Estimates, from a fitted model

# ML-estimated band gap energy [electron-volts]; ML-estimated thermal conductivity [W/(m K)]; ML-estimated Debye temperature [K]; ML-estimated highest phonon frequency [meV]
K3Sb2Cl9 2.9 0.56 180 37.8
Mg3La2Sb3P 0.53 1.95 263 36.4
Bi2SeO6 3.0 1.50 284 106
SnClBr 3.5 0.70 149 29.5
CuCs5Se8 1.3 0.449 132 33.2
Ag0.2Na0.8MgF3 6.4 2.31 478 72.1
AlAs0.4Sb0.6 1.7 21.7 327 44.8
N2Ca3Te4O12 3.7 1.54 283 129
Ru4CsO8 0.24 3.68 354 92.0
InMg2AsO6 4.5 5.6 542 101
Sr9S15P4 3.3 1.32 264 61.8
La2GeO7C0.95Os0.05 4.2 2.07 392 168
MnH6Ge2N2O4 3.7 2.17 375 311
CsZn0.75Ba0.25Sb 0.9 0.76 159 24.3
Ge0.95Ga0.05Te 0.72 1.66 217 19.0
N0.01Br0.99 1.9 0.82 110 52.0